Machine-learning estimates for possibly hypothetical materials (not simulated directly).

Cs1 F1 H3 O3 P1 (P2$_1$/c, No. 14)
functional: ML-hybrid DFT (HSE06)
predicted band gap: 7.9 eV

Mg2 Mn3 Na6 O12 Zn1 (P2$_1$, No. 4)
functional: ML-hybrid DFT (HSE06)
predicted band gap: 3.3 eV

Sb4 Se1 Si5 (C2/m, No. 12)
functional: ML-GW (G0W0@HSE06)
predicted band gap: 1.0 eV

Zn3MoN4 (P-43m)
functional: ML-hybrid DFT (HSE06)
predicted band gap: 2.8 eV

Ge1 K2 Mg1 Se4 (Pca2$_1$, No. 29)
functional: ML-hybrid DFT (HSE06)
predicted band gap: 2.9 eV

Cu2 I4 Mn1 (I$\bar{4}$2m, No. 121)
functional: ML-hybrid DFT (HSE06)
predicted band gap: 3.3 eV

Bi1 Te3 Tm1 (P2$_1$/m, No. 11)
functional: ML-QSGW
remark: 4f levels left out
predicted band gap: 1.7 eV

Cl2 F6 Pt1 (P2$_1$/c, No. 14)
functional: ML-hybrid DFT (HSE06)
predicted band gap: 2.9 eV

KZnAl3SnGe2O12 (C2)
functional: ML-hybrid DFT (HSE06)
predicted band gap: 4.9 eV

Cs1 F8 Sn2 V1 (P$\bar{1}$, No. 2)
functional: ML-hybrid DFT (HSE06)
predicted band gap: 3.3 eV

Sn2Pt3O8 (R3m)
functional: ML-HSEsol
predicted band gap: 1.2 eV

Fe2 Pt1 Se9 (P2$_1$, No. 4)
functional: ML-DD-r2SCANH with spin-orbit coupling
predicted band gap: 0.9 eV

F2 Li2 O4 P1 V1 (P2$_1$/m, No. 11)
functional: ML-hybrid DFT (HSE06)
predicted band gap: 3.2 eV

Ba1 Cd1 O12 P4 (P$\bar{1}$, No. 2)
functional: ML-hybrid DFT (HSE06)
predicted band gap: 6.7 eV

Ba1 In2 O14 P4 (C2/c, No. 15)
functional: ML-hybrid DFT (HSE06)
predicted band gap: 6.2 eV

Ca1 Ge1 Li2 Se4 (I$\bar{4}$, No. 82)
functional: ML-HSE06+D3
predicted band gap: 3.0 eV

K2ZnSnCl6 (R3)
functional: ML-hybrid DFT (HSE06)
predicted band gap: 3.8 eV

Al3 Ca1 Li1 Mo1 Na2 O10 (P2$_1$, No. 4)
functional: ML-hybrid DFT (HSE06)
predicted band gap: 4.5 eV

N2 O4 Si7 (P2$_1$, No. 4)
functional: ML-hybrid DFT (HSE06)
predicted band gap: 2.2 eV

Ga1 S2 Te1 Y4 (P2/m, No. 10)
functional: ML-hybrid DFT (HSE06)
predicted band gap: 0.0 eV

Hg1 I1 Sb1 Zn1 (P$\bar{1}$, No. 2)
functional: ML-hybrid DFT (HSE06)
predicted band gap: 1.7 eV

As4 Ni7 Ti3 (P$\bar{1}$, No. 2)
functional: ML-hybrid DFT (HSE06)
predicted band gap: 0.0 eV

Ge1 K2 O2 (P2$_1$2$_1$2$_1$, No. 19)
functional: ML-hybrid DFT (HSE06)
predicted band gap: 3.5 eV

Fe1 Ge1 O4 Rb2 (I$\bar{4}$, No. 82)
functional: ML-hybrid DFT (HSE06)
predicted band gap: 2.6 eV